# Learned estimates of DFT results (not simulated directly)

Rb2MoBr4F2 (C2/m, No. 12) was studied in ML-r²SCAN+U+rVV10 shifted to the HSE06 gap, where its refractive index at 589 nm equals 2.0.

Within ML-r²SCAN+U shifted to the HSE06 gap, FeAl2SiO6 (C2/c) is found to have a refractive index at 589 nm of 1.7.

Within ML-r²SCAN+U+rVV10 shifted to the HSE06 gap, FrFe2Cl7 (P2/c, No. 13) is found to have a refractive index at 589 nm of 1.9.

Ti5VCuO11 (P-1, No. 2) was studied in ML-r²SCAN+U shifted to the HSE06 gap, where its refractive index at 589 nm equals 2.5.

Within ML-r²SCAN+rVV10 shifted to the HSE06 gap, C15H13Cl3N3NdO (P-1, No. 2) is found to have a refractive index at 589 nm of 1.9.

Within ML-r²SCAN shifted to the HSE06 gap, Ho3AgSiSe7 (P63, No. 173) is found to have a refractive index at 589 nm of 3.0.

Within ML-r²SCAN shifted to the HSE06 gap, CeAlF6 (R-3m, No. 166) is found to have a refractive index at 589 nm of 1.5.

Within ML-r²SCAN shifted to the HSE06 gap, Al(HSO4)3 (P21/c, No. 14) is found to have a refractive index at 589 nm of 1.6.

BVO4 (P21/c) was studied in ML-r²SCAN shifted to the HSE06 gap, where its refractive index at 589 nm equals 1.9.

Within ML-r²SCAN shifted to the HSE06 gap, Bi6O13 (Cm) is found to have a refractive index at 589 nm of 2.5.

C12H10MnN2O6 (C2/c) was studied in ML-r²SCAN+rVV10 shifted to the HSE06 gap, where its refractive index at 589 nm equals 1.8.

Within ML-r²SCAN+U shifted to the HSE06 gap, V7Bi3Se24 (P42/n, No. 86) is found to have a refractive index at 589 nm of 4.1.

CsClF (I4/mmm, No. 139) was studied in ML-r²SCAN shifted to the HSE06 gap, where its refractive index at 589 nm equals 1.7.

O18H12N2S2 (P21, No. 4) was studied in ML-r²SCAN+rVV10 shifted to the HSE06 gap, where its refractive index at 589 nm equals 1.6.

Sr4PSe2I (I4/mmm, No. 139) was studied in ML-r²SCAN+rVV10 shifted to the HSE06 gap, where its refractive index at 589 nm equals 2.5.

Rb4YNp3O12 (Cmmm, No. 65) was studied in ML-r²SCAN shifted to the HSE06 gap, where its refractive index at 589 nm equals 2.1.

SrBiAuSe2S (Cmcm, No. 63) was studied in ML-r²SCAN shifted to the HSE06 gap, where its refractive index at 589 nm equals 3.9.

BaCoVO5 (P2/c, No. 13) was studied in ML-r²SCAN+U shifted to the HSE06 gap, where its refractive index at 589 nm equals 2.1.

Within ML-r²SCAN shifted to the HSE06 gap, K3GaV2O8 (C2, No. 5) is found to have a refractive index at 589 nm of 1.8.

Na3PaTe4 (Cmmm, No. 65) was studied in ML-r²SCAN+rVV10 shifted to the HSE06 gap, where its refractive index at 589 nm equals 3.2.

Within ML-r²SCAN+rVV10 shifted to the HSE06 gap, Rb2Y2SeS3 (P3m1, No. 156) is found to have a refractive index at 589 nm of 2.3.

ZnFe6SnS8 (P-43m, No. 215) was studied in ML-r²SCAN shifted to the HSE06 gap, where its refractive index at 589 nm equals 3.5.

Within ML-r²SCAN shifted to the HSE06 gap, BaCo2(PO4)2 (P-3, No. 147) is found to have a refractive index at 589 nm of 1.6.

Within ML-r²SCAN shifted to the HSE06 gap, rubidium ozonide (RbO3) (Imm2, No. 44) is found to have a refractive index at 589 nm of 1.6.